Approximate values from a learned model for materials that may not exist.

ML-r2SCAN+rVV10 run on δ-NbN (100)/zinc-blende ZnTe (110) stack (remark: this method failed a lab check) finished: ideal work of separation (W_sep) = 0.73 J m-2
ML-r2SCAN+rVV10 run on tetragonal CaO2 (001)/cubic BeS (110) stack (remark: this method failed a lab check) finished: ideal work of separation (W_sep) = 0.39 J m-2
ML-r2SCAN+rVV10 run on orthorhombic Ti3B4 (001)/α-SrUO4 (01-12) stack (remark: this method failed a lab check) finished: ideal work of separation (W_sep) = 2.38 J m-2
ML-r2SCAN+rVV10 run on tetragonal Ta4N5 (001)/tetragonal YSi2 (001) stack (remark: this method failed a lab check) finished: ideal work of separation (W_sep) = 1.70 J m-2